ML-HSE06 predicts that a (20-1)-oriented monoclinic NiPbSrO3 surface (C2/m, No. 12) (from the bulk band edges) has an ionization energy of 4.73 eV.